All values below are estimates from a machine-learned model of what the named method would give, not calculations or measurements. Some random noise has been added.

This section concerns the Zr interstitial held at a vacancy decorated with three Ga on adjacent substitutional sites in germanium, whose interstitial binding energy (relative to the existing neutral cluster and a distant neutral interstitial, positive if bound) in estimated HSE06 is about 2.56 eV.
Going by estimated HSE06, the neutral-pair binding energy for SiGe with an extra Sc atom between lattice sites sitting right next to interstitial C should be 2.07 eV.
Estimated interstitial-to-cluster binding energy for interstitial Nb attached to the dopant-decorated vacancy SeV in germanium (remark: all defects neutral) (estimated HSE06): 2.43 eV.
Based on estimated HSE06, the cluster binding energy (isolated neutral vacancy and dopants minus the neutral cluster) for a vacancy decorated with one Ga and two Se on adjacent substitutional sites in Si (Fd-3m) is estimated at 6.9 eV.
For one S atom in an interstitial position trapped by the vacancy-dopant cluster Be4V in silicon, the interstitial detachment energy (cost of moving the added interstitial far from the cluster, all species neutral) expected from estimated HSE06 is 5.7 eV.
Estimated HSE06 puts the binding energy (separated minus paired, all defects neutral) for the O interstitial directly beside one La atom in place of a host Si atom in SiGe, ordered as zinc blende (the real alloy is random) at 1.22 eV.
The estimated HSE06 binding energy (energy released when two neutral defects form a neutral pair) for a complex of an interstitial Fe atom and one Zr atom in an interstitial position at nearest-neighbour separation in SiGe, ordered as zinc blende (the real alloy is random) is 1.6 eV.
The estimated HSE06 value of the pair binding energy (energy of the isolated neutral defects minus that of the neutral pair) for the nearest-neighbour configuration of the Zr_Si substitutional defect and the Ta_Si substitutional defect in Si (Fd-3m) is about 2.2 eV.
Method: estimated HSE06; property: total binding energy; structure: a vacancy decorated with two Ge and one Sn on adjacent substitutional sites in silicon (remark: all defects neutral); value: 2.4 eV.
Estimated HSE06 | the 1NN complex of one H atom in an interstitial position with one F atom in place of a host Ge atom in SiGe, ordered as zinc blende (the real alloy is random) | defect-pair binding energy (all species neutral, positive for attraction) | 2.8 eV
The estimated HSE06 binding energy (neutral pair relative to its separate neutral parts, positive if bound) for one Ni atom in place of a host Si atom and substitutional Ca on the Si site side by side in SiGe, ordered as zinc blende (the real alloy is random) is 1.2 eV.
For the dopant-decorated vacancy CV in silicon after capturing interstitial Mo (remark: all defects neutral), we find the estimated HSE06 incremental interstitial binding energy to be 4.28 eV.
Turning to the complex formed when the Mo_i defect joins a vacancy decorated with three Be on adjacent substitutional sites in Si (remark: all defects neutral), the estimated HSE06 interstitial-to-cluster binding energy amounts to 2.6 eV.
For the pair binding energy (energy of the isolated neutral defects minus that of the neutral pair) for the 1NN complex of substitutional F on the Ge site with Mg at a site normally held by Ge in Ge (Fd-3m), the estimated HSE06 value is about 2.9 eV.
At the estimated HSE06 level, the binding energy (cost of moving the two defects far apart, all species neutral) for a complex of a single Li atom replacing Ge and W substituting for Si at nearest-neighbour separation in SiGe is about 2.7 eV.
The estimated HSE06 number for the defect-pair binding energy (all species neutral, positive for attraction) of an extra Cr atom between lattice sites and the Zr_Ge substitutional defect on neighbouring sites in SiGe is 1.37 eV.
Turning to a monovacancy with two C substituted in its first shell in silicon with one N atom in an interstitial position attached (remark: all defects neutral), the estimated HSE06 interstitial trapping energy amounts to 2.8 eV.
The estimated HSE06 incremental interstitial binding energy for the Ru interstitial attached to a dopant-vacancy complex of composition BiV in Ge (remark: all defects neutral) is 3.0 eV.
